Surrogate-model predictions

Q: What does ML-HSE06 give for a complex of Hf-site B and O-site C in monoclinic HfO2 (No. 14)?
A: The binding energy Eb (positive = bound) for B_{Hf}′ + C_{O}^{••••} -> (B_{Hf}-C_{O})^{•••} is 4.36 eV.